These calculated values have been blurred a little, so none is exact.

The entry for Ni in hcp Co at 700 K records the approximate r²SCAN grain-boundary segregation free energy ΔG<sub>seg</sub> as about 0.2 eV.
Evaluating the minimum segregation energy for a solid solution of nickel in copper at a temperature of 400 K with approximate r²SCAN gives about 0.1 eV.
[approximate r²SCAN] The segregation energy from bulk Si<sub>0.75</sub>Ge<sub>0.25</sub> for S substituting for Ge or Si at the Si<sub>0.75</sub>Ge<sub>0.25</sub>/Si(110) heterointerface (2D concentration of 1.19×10¹⁴ atoms per cm²) (remark: the alloy is an ordered stand-in) is 0.01 eV.
Here the lowest calculated energy vs. the NN pair (charge 0, separation 2.52 Å) for a Sn–Sn defect pair (Sn<sub>C</sub>–Sn<sub>C</sub>) in diamond (C) (remark: Sn_C–Sn_C(0) may not be converged) is given by approximate r²SCAN as -4.5 eV.
What does approximate r²SCAN give for the lowest calculated energy vs. the NN pair (charge -2, separation 5.44 Å) of Ag on Cd's site next to As on Te's site in zinc-blende CdTe (F-43m)? -0.19 eV.
For the pair binding energy (neutral pair from neutral constituents, energy cost of separating the pair) for a C–Li defect pair (C<sub>O</sub>–Li<sub>Ga</sub>) in monoclinic Ga<sub>2</sub>O<sub>3</sub> (remark: C_O–Li_Ga(0) has rearranged away from the named sites), the approximate HSE06 value is about 3.44 eV.
The approximate r2SCAN+rVV10 with HSE06 band edges value of the CBM of CaGeN<sub>2</sub> relative to InSe for CaGeN<sub>2</sub>(110)/InSe(0001) [P-6m2] is 3.61 eV.
When C on Si's site next to interstitial O in beta-Si3N4 (P63/m) (remark: C_Si–O_i(+2) can rearrange into a lower defect; C_Si–O_i can rearrange into a lower defect; the host may rearrange around C_Si–O_i(+2)) is treated with approximate HSE06, the metastable (+2/+1) defect level below the bottom of the conduction band is about 5.47 eV.
What does approximate HSE06 give for the pair binding energy (V<sub>S</sub> (q = +2) + V<sub>Zn</sub> (q = 0) ⇌ (V<sub>S</sub>–V<sub>Zn</sub>) (q = +2), energy cost of separating the pair) of a sulfur–zinc divacancy (V<sub>S</sub>–V<sub>Zn</sub>) in zinc-blende SZn (remark: the host may rearrange around v_S–v_Zn(+2))? about 1.56 eV.
Modelling an Al–vacancy defect pair (Al<sub>Zr</sub>–V<sub>O</sub>) in HfO<sub>4</sub>Zr (#7, ordered alloy) with approximate HSE06, one finds that the pair binding energy (neutral pair from neutral constituents, energy cost of separating the pair) is about 3.47 eV.
This section concerns diffusion of interstitial Br in diamond-cubic Ge (#227, q=+1), whose migration energy (E<sub>m</sub>) for three-dimensional transport in approximate r²SCAN is about 2.25 eV.
